AgGa3Zn2Sc2La (space group P4/nmm); ML-DFT (r2SCAN); 12 component of the elastic stiffness tensor in Voigt notation 48 GPa
PtIrCaGe2 (space group P4/nmm); ML-DFT (r2SCAN); 12 component of the elastic stiffness tensor in Voigt notation 98 GPa
Si3B3O9N (space group P-6c2); ML-DFT (r2SCAN); 12 component of the elastic stiffness tensor in Voigt notation 64 GPa
Y4Ge2Te2H3Ir16 (space group Cm); ML-r²SCAN+rVV10; 12 component of the elastic stiffness tensor in Voigt notation 137 GPa
WY (space group P4/nmm); ML-DFT (r2SCAN); 12 component of the elastic stiffness tensor in Voigt notation 54 GPa
GaIrCo2Sc4 (space group R-3m); ML-DFT (r2SCAN); 12 component of the elastic stiffness tensor in Voigt notation 70 GPa
BaLaFeRuO6 (space group Pc); ML-r²SCAN+U; 12 component of the elastic stiffness tensor in Voigt notation 128 GPa
Nb7Mo (space group P4/mmm); ML-DFT (r2SCAN); 12 component of the elastic stiffness tensor in Voigt notation 147 GPa
Mg8Pd2Ga (space group C2/m); ML-DFT (r2SCAN); 12 component of the elastic stiffness tensor in Voigt notation 38 GPa
SrSO4 (space group Cmcm); ML-DFT (r2SCAN); 12 component of the elastic stiffness tensor in Voigt notation 19 GPa
GaIn3Ca5Ge (space group Pm); ML-DFT (r2SCAN); 12 component of the elastic stiffness tensor in Voigt notation 25 GPa
Cu3InScZrBa2 (space group P2_1/m); ML-DFT (r2SCAN); 12 component of the elastic stiffness tensor in Voigt notation 28 GPa
Pt6MoV (space group Cmcm); ML-DFT (r2SCAN); 12 component of the elastic stiffness tensor in Voigt notation 204 GPa
Ir8CoMn (space group R-3m); ML-DFT (r2SCAN); 12 component of the elastic stiffness tensor in Voigt notation 207 GPa
PtNiCo5Ti8 (space group Cm); ML-DFT (r2SCAN); 12 component of the elastic stiffness tensor in Voigt notation 114 GPa
MgP2 (space group P6_3/mmc); ML-r²SCAN+rVV10; 12 component of the elastic stiffness tensor in Voigt notation 51 GPa